Surrogate-model predictions

crystal  theory  remark  W_sep [J/m2]
scheelite-structured LiYF4(101) with an Au(001) overlayer  surrogate r²SCAN+rVV10  this method failed a lab check: a work of adhesion's change between two substrates  0.41